Approximate values from a learned model for real and hypothetical materials (not simulated directly)

Calculations on Na4La2Si3Pd3 (P6/mmm) with ML-DFT (r2SCAN) yield a bulk modulus of 46 GPa.

With ML-r2SCAN+U, we obtain for Sr2CuO4 (P-1) a bulk modulus of 81 GPa.

Calculations on Cs2Na2LiAs3S8 (P-1) with ML-r2SCAN+rVV10 yield a bulk modulus of 18 GPa.

With ML-r2SCAN+rVV10, we obtain for Au2CsTe2 (P-3m1) a bulk modulus of 29 GPa.

With ML-DFT (r2SCAN), we obtain for Bi8Rh5 (P-1) a bulk modulus of 71 GPa.

Calculations on Mn3Co8Ti4Si (R-3m) with ML-DFT (r2SCAN) yield a bulk modulus of 196 GPa.

Calculations on AlCu2Sr2 (Immm) with ML-DFT (r2SCAN) yield a bulk modulus of 42 GPa.

Calculations on Zn3CuTe5 (Pm) with ML-r2SCAN+rVV10 yield a bulk modulus of 45 GPa.

With ML-DFT (r2SCAN), we obtain for Y2Cr5Ga3SiMo11 (P3m1) a bulk modulus of 167 GPa.

With ML-DFT (r2SCAN), we obtain for KGeTaO5 (P-1) a bulk modulus of 74 GPa.

With ML-r2SCAN+rVV10, we obtain for PH7C6O4F (P-1) a bulk modulus of 16 GPa.

Calculations on GeTi2O (Cmmm) with ML-r2SCAN+rVV10 yield a bulk modulus of 161 GPa.

With ML-DFT (r2SCAN), we obtain for GeTa2O6 (Cc) a bulk modulus of 125 GPa.

With ML-DFT (r2SCAN), we obtain for Be5Hf (P6/mmm) a bulk modulus of 134 GPa.

Calculations on Ga9ZnY2 (P4/mmm) with ML-DFT (r2SCAN) yield a bulk modulus of 71 GPa.

With ML-DFT (r2SCAN), we obtain for Sr2ZnPoO6 (P31) a bulk modulus of 116 GPa.